Neural-network predictions for real and hypothetical materials (not first-principles results)

ML-DFT-r2SCAN run on BeLi2GeS4 (I-4), temp. 300 K finished: lattice contribution to the thermal conductivity = 13.4 W m-1 K-1
ML-DFT-r2SCAN run on strontium manganese cobalt nitride (SrMn2Co5N8) (Amm2) finished: imaginary part of the interband dielectric function at 1.5 eV = 20.5